Estimated by a model fitted to DFT

At the ML-r2SCAN+rVV10 level, cubic SrTl(100) covered by cubic Ta(110) shows a work of separation of 2.4 J/m². At the ML-r2SCAN+rVV10 level, orthorhombic Au$_2$O$_3$(010) covered by rhombohedral GeTe(11$\bar{2}$0) shows a work of separation of 1.75 J/m². At the ML-r2SCAN+rVV10 level, hexagonal Ru(10$\bar{1}$0) covered by cubic ZrC(100) shows a work of separation of 3.41 J/m². At the ML-r2SCAN+rVV10 level, cubic Mo$_3$Si(110) covered by cubic ScPd$_3$(110) shows a work of separation of 4.5 J/m². According to ML-r2SCAN+rVV10, cubic YPtSb(110) covered by cubic ZrW$_2$(111) (remark: this method failed a lab check: work of separation) has a work of separation of 3.1 J/m². According to ML-r2SCAN+rVV10, Fm-3m VH2(111) on Fm-3m Li2Te(111) (remark: this method failed a lab check: work of separation) has a work of separation of 0.41 J/m². According to ML-r2SCAN+rVV10, Fm-3m Co2FeSi(111) on F-43m GaP(111)B (remark: this method failed a lab check: work of separation) has a work of separation of 3.9 J/m². According to ML-r2SCAN+rVV10, tetragonal Fe$_2$B(001) covered by tetragonal Nb$_5$Te$_4$(110) has a work of separation of 2.03 J/m². At the ML-r2SCAN+rVV10 level, cubic Nb$_3$Sn(100) covered by cubic Th(100) shows a work of separation of 2.94 J/m². According to ML-r2SCAN+rVV10, tetragonal NbP(101) covered by cubic Ti$_3$AlN(110) has a work of separation of 4.54 J/m². According to ML-r2SCAN+rVV10, I4/mcm Mo5Si3(100) on Fm-3m Pd(111) has a work of separation of 4.58 J/m². According to ML-r2SCAN+rVV10, orthorhombic LaFeO$_3$(100) covered by cubic Cu$_3$TaS$_4$(110) has a work of separation of 1.12 J/m². According to ML-r2SCAN+rVV10, cubic ZnCr$_2$O$_4$(100) covered by tetragonal MnPt(001) (remark: this method failed a lab check: work of separation) has a work of separation of 2.75 J/m². At the ML-r2SCAN+rVV10 level, rhombohedral RbLuO$_2$(10$\bar{1}$4) covered by trigonal TiTe$_2$(0001) (remark: this method failed a lab check: work of separation) shows a work of separation of 0.46 J/m². At the ML-r2SCAN+rVV10 level, P-6m2 WN(10-10) on Fd-3m Ge(100) (remark: this method failed a lab check: work of separation) shows a work of separation of 1.53 J/m². At the ML-r2SCAN+rVV10 level, tetragonal WB(001) covered by cubic MgAg(100) shows a work of separation of 2.5 J/m². At the ML-r2SCAN+rVV10 level, orthorhombic BaMgF$_4$(010) covered by trigonal GeO$_2$(10$\bar{1}$0) shows a work of separation of 0.83 J/m². According to ML-r2SCAN+rVV10, cubic Ni$_3$Si(110) covered by tetragonal Nb$_5$Ge$_3$(110) has a work of separation of 5 J/m². According to ML-r2SCAN+rVV10, P42/mnm CoGa3(001) on Pnnm In4Te3(010) (remark: this method failed a lab check: work of separation) has a work of separation of 1.04 J/m². According to ML-r2SCAN+rVV10, orthorhombic SrSi$_6$N$_8$(010) covered by tetragonal LaOF(101) has a work of separation of 1.86 J/m². According to ML-r2SCAN+rVV10, cubic V(111) covered by cubic SrTl(111) has a work of separation of 2.41 J/m². According to ML-r2SCAN+rVV10, cubic Rb$_2$O(110) covered by tetragonal NbTe$_4$(100) (remark: this method failed a lab check: work of separation) has a work of separation of 0.68 J/m². According to ML-r2SCAN+rVV10, P63/mmc Cr2AlC(0001) on I4/mcm Ta5Si3(101) has a work of separation of 5.19 J/m². At the ML-r2SCAN+rVV10 level, tetragonal NbP(103) covered by hexagonal Ti$_5$Si$_3$(10$\bar{1}$0) shows a work of separation of 3.88 J/m². According to ML-r2SCAN+rVV10, P63/mmc AlTi4N3(0001) on P21 HfZrO4(001) [ferroelectric hafnia (100)] (remark: this method failed a lab check: work of separation) has a work of separation of 3.3 J/m². At the ML-r2SCAN+rVV10 level, cubic TbAs(100) covered by tetragonal Sn(100) shows a work of separation of 0.86 J/m². According to ML-r2SCAN+rVV10, Fm-3m ErSb(100) on P63/mcm Zr5Al3C(10-10) has a work of separation of 1.79 J/m². According to ML-r2SCAN+rVV10, tetragonal Sr$_2$TiO$_4$(001) covered by hexagonal TiSe(10$\bar{1}$0) (remark: this method failed a lab check: work of separation) has a work of separation of 0.31 J/m². According to ML-r2SCAN+rVV10, Ce(001) on Ta$_3$N$_5$(110) (pseudobrookite structure) (remark: this method failed its lab check) has a work of separation of 2.47 J/m². According to ML-r2SCAN+rVV10, hexagonal SrPd$_5$(10$\bar{1}$0) covered by cubic Ta(110) has a work of separation of 4.83 J/m². At the ML-r2SCAN+rVV10 level, cubic ScPd$_3$(110) covered by cubic LiTl(110) shows a work of separation of 2.65 J/m². According to ML-r2SCAN+rVV10, cubic VTc(100) covered by cubic HfIr$_3$(100) has a work of separation of 6.46 J/m².